# Neural-network predictions for known or invented materials (not simulated directly)

Within ML-HSE06 + SOC, GaAs0.875P0.125/In0.3125Al0.6875P on GaAs(001) (remark: this method failed a lab check) is found to have an electron barrier from the first layer into the second of -0.1 eV.

Within ML-r2SCAN with HSE06 band edges, Rh3Se8 on AlGaAs2(110) (remark: this method failed a lab check) is found to have an electron barrier of 1.0 eV.

Cs3IF2 (space group #71) was studied in ML-r2SCAN+rVV10, where its hole mass equals 2.3 m_e.

A dilute W solute in Sb (space group R-3m) was studied in ML-r2SCAN+rVV10, where its heat of solution from its element equals 3.2 eV.

amorphous Sc-Si-Ta-O (cation ratio Sc:Si:Ta = 45:34:21) was studied in ML-r2SCAN meta-GGA (remark: a learned potential made the glass), where its formation energy equals -3.2 eV/atom.

PdCuSb4(311) (space group #65) was studied in ML-r2SCAN meta-GGA, where its work function equals 4.5 eV.

BaMn(SO4)2 (space group #12) was studied in ML-r2SCAN+U, where its shear modulus equals 23 GPa.

amorphous Al-Hf-La-Nb-O (cation ratio Al:Hf:La:Nb = 61:19:13:7) was studied in ML-r2SCAN+rVV10 (remark: a learned potential made the glass), where its density equals 5.2 g/cm³.

orthorhombic Al2Mo3O12(311) was studied in ML-r2SCAN meta-GGA, where its ionization energy equals 8.2 eV.

copper(111) bonded to cadmium fluoride (110) (fluorite type) was studied in ML-r2SCAN+rVV10 (remark: this method failed a lab check), where its work of separation equals 1.0 J/m².

RhGe on GaN(10-10) was studied in ML-r2SCAN with HSE06 band edges (remark: this method failed a lab check), where its electron barrier equals 1.1 eV.

Within an ML model of a dielectric-dependent hybrid + SOC, the potassium tantalate/LaAlxLu1−xO3 (x = 0.5) heterojunction grown on SrTiO3(001) (remark: this method failed a lab check) is found to have a hole barrier from the first layer into the second of -0.4 eV.

Within an ML model of the study of a defect (r2SCAN+rVV10, against HSE06's band edges), substitutional Tl on the Pb site in PbO (space group #57) (remark: further charges may be stable) is found to have a defect's formation energy in mid-gap, under the growth that favours it of 0.2 eV.

Within ML-r2SCAN meta-GGA, Y2Sc3Sn4(001) (space group #14) is found to have a surface energy of 1.2 J/m².

Within ML-r2SCAN+rVV10 with HSE06 band edges, trigonal silica(01-11) grown on antimony selenide (100) is found to have a valence offset (film less substrate) of -3.3 eV.

Within ML-r2SCAN+rVV10, a ZrRh3(111)/ditungsten boride (001) stack (remark: this method failed a lab check) is found to have a work of separation of 6.0 J/m².

A neutral S vacancy defect in ZnMn2S4 (space group #227) (S-rich) was studied in ML-r2SCAN meta-GGA, where its formation energy equals 1.5 eV.

Ba2PdP3(11-1) (space group #14) was studied in ML-r2SCAN+rVV10, where its surface energy equals 0.8 J/m².

Within ML-r2SCAN meta-GGA, amorphous S71La18Sr11 oxynitride with 21% N (remark: a learned potential made the glass) is found to have a formation energy of -2.2 eV/atom.

Within an ML model of a dielectric-dependent hybrid + SOC, the lanthanum scandate/Sr0.5Ca0.5Hf0.25Sn0.75O3 heterojunction grown on SrHfO3(001) (remark: this method failed a lab check) is found to have an electron barrier from the first layer into the second of -1.6 eV.

Within ML-r2SCAN+rVV10, TiO2(013) (space group #62) is found to have an ionization energy of 7.8 eV.

the β-(InxGa1−x)2O3 (x = 0.25)/β-AlInxGa1−xO3 (x = 0.25) heterojunction grown on β-AlGaO3(010) was studied in an ML model of a dielectric-dependent hybrid + SOC (remark: this method failed a lab check), where its electron barrier from the first layer into the second equals 1.2 eV.

Within ML-r2SCAN+U+rVV10, Na3FeH6 (space group #14) is found to have a shear modulus of 20 GPa.

SrGa2Te4 (space group #87) was studied in ML-HSE06 hybrid DFT, where its estimated band gap equals 1.3 eV.

Within ML-r2SCAN meta-GGA, Li3Ti2O2(PO4)2F (space group #42) is found to have an electron effective mass of 5 electron masses.

Within ML-r2SCAN with HSE06 band edges, H at an interstitial site in NaNbO3 (space group #12) (in the growth that favours it most) (remark: further charges may be stable) is found to have a formation energy with Fermi level in mid gap of -0.1 eV.

Within ML-r2SCAN+rVV10, amorphous La-Ge-S-Sb (18 at.% Ge, 10 at.% S and 6 at.% Sb, balance La) (remark: a learned potential made the glass) is found to have a formation energy of -0.9 eV/atom.

an Ir2Si(001)/bismuth germanate (110) Schottky contact was studied in ML-r2SCAN+rVV10 with HSE06 band edges (remark: this method failed a lab check), where its electron barrier equals 2.1 eV.

strontium hafnate (010) grown on barium stannate (110), lattice match 4 was studied in ML-r2SCAN+rVV10 with HSE06 band edges, where its valence offset (film less substrate) equals 0.3 eV.

Interstitial S in YInHfS4 (space group #63) (in the growth that favours it most) was studied in ML-r2SCAN+rVV10 with HSE06 band edges (remark: further charges may be stable), where its formation energy with Fermi level in mid gap equals 1.0 eV.

Zn4NiS5 (space group #5) was studied in ML-r2SCAN meta-GGA, where its hole mass equals 1.6 m_e.

Within ML-r2SCAN+rVV10, amorphous K-Si-Al-Sr-O (cation ratio K:Si:Al:Sr = 46:36:16:2) (remark: a learned potential made the glass) is found to have a density of 2.4 g/cm³.